formula  method  remark  estimated optical band gap (Tauc) [eV]
amorphous Bi51Ta37Al12 oxide  ML-r2SCAN with HSE06's shift  a learned potential made the glass; this method failed a lab check  3.9
amorphous 81ZrO2·10.7Ta2O5·8.3Al2O3  ML-r2SCAN with HSE06's shift  a learned potential made the glass; this method failed a lab check  5.0
amorphous Al71Ta29 oxide  ML-r2SCAN with HSE06's shift  a learned potential made the glass; this method failed a lab check  5.0
amorphous 88.2Al2O3·7.8Lu2O3·3.9SiO2  ML-r2SCAN with HSE06's shift  a learned potential made the glass; this method failed a lab check  5.7
amorphous Si50Al32P10B8 oxide  ML-r2SCAN with HSE06's shift  a learned potential made the glass; this method failed a lab check  6.9
amorphous 84.4TeO2·8.1Al2O3·7.5Nb2O5  ML-r2SCAN with HSE06's shift  a learned potential made the glass; this method failed a lab check  3.7
amorphous 85.1HfO2·12.3MgO·2.6Al2O3  ML-r2SCAN with HSE06's shift  a learned potential made the glass; this method failed a lab check  5.5
a-Si0.59Al0.24Ca0.17O0.751N0.64  ML-r2SCAN with HSE06's shift  a learned potential made the glass; this method failed a lab check  5.1
a-Ge51Sb19S30  ML-r2SCAN with HSE06's shift  a learned potential made the glass; this method failed a lab check  0.4
a-Zr0.49Hf0.43Ta0.08O1.721N0.213  ML-r2SCAN with HSE06's shift  a learned potential made the glass; this method failed a lab check  4.0
amorphous 40.8Bi2O3·59.2SrO  ML-r2SCAN with HSE06's shift  a learned potential made the glass; this method failed a lab check  3.1
amorphous B68Si20Mg12 oxide  ML-r2SCAN with HSE06's shift  a learned potential made the glass; this method failed a lab check  7.5
a-Al0.38Hf0.37Zr0.25O1.122N0.458  ML-r2SCAN with HSE06's shift  a learned potential made the glass; this method failed a lab check  3.8
amorphous Ge34As42Te9Se15  ML-r2SCAN with HSE06's shift  a learned potential made the glass; this method failed a lab check  0.6
a-Sb19Se19S62  ML-r2SCAN with HSE06's shift  a learned potential made the glass; this method failed a lab check  1.6
a-Ge16Si38Te24Se22  ML-r2SCAN with HSE06's shift  a learned potential made the glass; this method failed a lab check  1.1
amorphous 57.3Y2O3·29.1TiO2·13.7La2O3  ML-r2SCAN with HSE06's shift  a learned potential made the glass; this method failed a lab check  4.6
amorphous Hf57W24Al13Nb6 oxide  ML-r2SCAN with HSE06's shift  a learned potential made the glass; this method failed a lab check  4.2
a-Al0.58Ba0.42O0.785N0.337  ML-r2SCAN with HSE06's shift  a learned potential made the glass; this method failed a lab check  3.5
a-Hf0.44Si0.39Y0.17O1.393N0.348  ML-r2SCAN with HSE06's shift  a learned potential made the glass; this method failed a lab check  4.5
amorphous 58.7La2O3·41.3MgO  ML-r2SCAN with HSE06's shift  a learned potential made the glass; this method failed a lab check  4.9
amorphous Ca8Se92  ML-r2SCAN with HSE06's shift  a learned potential made the glass; this method failed a lab check  1.5
amorphous 75GeO2·10ZnO·10SiO2·5TiO2  ML-r2SCAN with HSE06's shift  a learned potential made the glass; this method failed a lab check  4.7
amorphous 58.7Al2O3·23.8WO3·17.5ZnO  ML-r2SCAN with HSE06's shift  a learned potential made the glass; this method failed a lab check  4.4
amorphous Zr60Ti24Mo16 oxide  ML-r2SCAN with HSE06's shift  a learned potential made the glass; this method failed a lab check  4.0
a-B0.58Al0.42O0.896N0.403  ML-r2SCAN with HSE06's shift  a learned potential made the glass; this method failed a lab check  5.3
amorphous Si59Ni25P16 oxide  ML-r2SCAN with HSE06's shift  a learned potential made the glass; this method failed a lab check  5.5
a-Ge15Te25S60  ML-r2SCAN with HSE06's shift  a learned potential made the glass; this method failed a lab check  1.3
amorphous 77.3SiO2·22.7Sc2O3  ML-r2SCAN with HSE06's shift  a learned potential made the glass; this method failed a lab check  6.1
amorphous 25Al2O3·45SiO2·21.2TiO2·8.8HfO2  ML-r2SCAN with HSE06's shift  a learned potential made the glass; this method failed a lab check  4.5
amorphous 78SnO2·12WO3·10TiO2  ML-r2SCAN with HSE06's shift  a learned potential made the glass; this method failed a lab check  3.2
amorphous 77La2O3·23Ta2O5  ML-r2SCAN with HSE06's shift  a learned potential made the glass; this method failed a lab check  5.1